Task: estimate the ML-hybrid DFT (HSE06) result for a Se self-interstitial (Se_i) in monoclinic Ca1 Se3 Zn2 (space group Cc) (remark: further charges may be stable).
Answer: transition level above valence band (+1/0) 0.42 eV

Q: What does ML-r²SCAN with HSE06 band edges give for N on O's site in RaSrHg2O2Se2 (space group P21) (remark: further charges may be stable)?
A: The transition level above valence band (+1/0) is 0.62 eV.

Task: estimate the ML-r²SCAN+rVV10 with HSE06 band edges result for an In-on-Sn antisite defect (In_Sn) in tetragonal In2 Sn1 Te4 (space group I-4) (remark: further charges may be stable).
Answer: transition level above valence band (+1/0) 0.42 eV

Q: What does ML-DD-RSH-CAM give for Al-site Si (Si_Al) in triclinic Al1 O4 V1 (space group P-1) (remark: further charges may be stable)?
A: The transition level above valence band (+1/0) is 4.17 eV.

Task: estimate the ML-r²SCAN with HSE06 band edges result for an As-on-Na antisite defect (As_Na) in monoclinic As1 Na1 S2 (space group C2/c) (remark: further charges may be stable).
Answer: transition level above valence band (+1/0) 1.32 eV

Q: What does ML-r²SCAN with HSE06 band edges give for Sr-site Gd (Gd_Sr) in orthorhombic B2 O4 Sr1 (space group Pbcn) (remark: further charges may be stable; 4f levels left out)?
A: The transition level above valence band (+1/0) is 5.70 eV.

Q: What does ML-r²SCAN+rVV10 with HSE06 band edges give for Mg-site La (La_Mg) in orthorhombic ordered MgSe0.75S0.25 (space group Pmn2_1) (remark: further charges may be stable)?
A: The transition level above valence band (+1/0) is 3.35 eV.

Q: What does ML-DD-RSH-CAM give for Bi-site Ni (Ni_Bi) in orthorhombic Ag1 Bi1 Cl2 S1 (space group Cmcm) (remark: further charges may be stable)?
A: The transition level above valence band (+1/0) is 0.01 eV.

Task: estimate the ML-DD-RSH-CAM result for W on Ta's site in Ca2Ta2O7 (space group C2/m) (remark: further charges may be stable).
Answer: transition level above valence band (+1/0) 5.29 eV

Task: estimate the ML-hybrid DFT (HSE06) result for a Cl vacancy (V_Cl) in trigonal Cl7 Nb3 S1 (space group P3m1) (remark: further charges may be stable).
Answer: transition level above valence band (+1/0) 0.99 eV

Task: estimate the ML-DD-RSH-CAM result for a Sr-on-Ca antisite defect (Sr_Ca) in monoclinic Sr2CaWO6 (remark: further charges may be stable).
Answer: transition level above valence band (+1/0) 1.82 eV

Task: estimate the ML-hybrid DFT (HSE06) result for P-site S (S_P) in tetragonal ordered GaAs0.8P0.2 (space group P-4m2) (remark: further charges may be stable).
Answer: transition level above valence band (+1/0) 1.57 eV

Q: What does ML-hybrid DFT (HSE06) give for O-site I (I_O) in monoclinic O2 Zr1 (space group C2/m) (remark: further charges may be stable)?
A: The transition level above valence band (+1/0) is 4.88 eV.

Q: What does ML-hybrid DFT (HSE06) give for a Mg self-interstitial (Mg_i) in trigonal Ba1 Bi4 Mg5 (space group P-3m1) (remark: further charges may be stable)?
A: The transition level above valence band (+1/0) is 0.56 eV.

Task: estimate the ML-r²SCAN with HSE06 band edges result for an As vacancy (V_As) in monoclinic As3 Ga2 In1 (space group Cc) (remark: further charges may be stable).
Answer: transition level above valence band (+1/0) 0.67 eV

Task: estimate the ML-hybrid DFT (HSE06) result for a Si-on-Zn antisite defect (Si_Zn) in tetragonal Ag2 S4 Si1 Zn1 (space group I-4) (remark: further charges may be stable).
Answer: transition level above valence band (+1/0) 1.63 eV